Machine-learning estimates, not calculations

ML-r²SCAN+rVV10 gives the cubic antiperovskite K3OI (110)/β-Mg2Si (110) interface a separation work of 0.24 J/m2.